Machine-learning estimates, not calculations

We ran estimated HSE06 on B on Mg's site next to Mg on O's site in MgO (space group Fm-3m) (remark: shallow levels aren't counted) and found that its transition level above valence band (0/-1) is 4.6 eV. When Cl_{O}–Li_{Be} in wurtzite BeO is calculated with ML-HSE06 (remark: shallow levels aren't counted), the transition level above valence band (0/-2) is 9.04 eV.